Estimated by a model fitted to DFT

ML-r2SCAN+rVV10 run on P63mc MoN(10-10) on Amm2 BaTiO3(100) (remark: this method failed a lab check: work of separation) finished: ideal work of separation (W_sep) = 2.3 J m-2
ML-r2SCAN+rVV10 run on cubic CoSi(100)/WC-type ZrTe(101̄0) interface finished: ideal work of separation (W_sep) = 1.1 J m-2
ML-r2SCAN+rVV10 run on CrB-type TaB(010)/cubic GaN(100) interface (remark: this method failed a lab check: work of separation) finished: ideal work of separation (W_sep) = 5.7 J m-2
ML-r2SCAN+rVV10 run on orthorhombic BaPbO₃(121)/cubic PbSe(110) interface finished: ideal work of separation (W_sep) = 1 J m-2
ML-r2SCAN+rVV10 run on monoclinic CuAl(112̄)/cubic FeCo(110) interface finished: ideal work of separation (W_sep) = 3.4 J m-2
ML-r2SCAN+rVV10 run on P4/mcc NbTe4(100) on P213 RuSi(110) (remark: this method failed a lab check: work of separation) finished: ideal work of separation (W_sep) = 1.3 J m-2
ML-r2SCAN+rVV10 run on hexagonal MnAs(101̄0)/hexagonal Ti₅Si₃(101̄1) interface finished: ideal work of separation (W_sep) = 2.7 J m-2
ML-r2SCAN+rVV10 run on pyrochlore La₂Zr₂O₇(110)/cubic GaN(110) interface finished: ideal work of separation (W_sep) = 1 J m-2
ML-r2SCAN+rVV10 run on Pmmn RuB2(110) on Pm-3m CsPbCl3(110) (remark: this method failed a lab check: work of separation) finished: ideal work of separation (W_sep) = 0.7 J m-2
ML-r2SCAN+rVV10 run on Pmmn Cu3Al(100) on Pm-3m LiTl(110) finished: ideal work of separation (W_sep) = 1.7 J m-2
ML-r2SCAN+rVV10 run on cubic Laves phase PrPt₂(100)/cubic CaS(100) interface (remark: this method failed a lab check: work of separation) finished: ideal work of separation (W_sep) = 1.2 J m-2
ML-r2SCAN+rVV10 run on CuAu(101)/ilmenite-structured MgTiO₃(0001) (remark: this method failed a lab check: a work of adhesion's change between two substrates) finished: separation work = 0.8 J m-2